formula	symmetry	functional	incompressibility [GPa]
orthorhombic CdBeTe2	Pna21	ML-r2SCAN+rVV10	50.8
orthorhombic ZnGa3SnAs5	C222	ML-DFT (r2SCAN)	69
tetragonal ScCa2Sb	I-4	ML-DFT (r2SCAN)	37.3
orthorhombic InSc3Po4	Cmmm	ML-DFT (r2SCAN)	46.2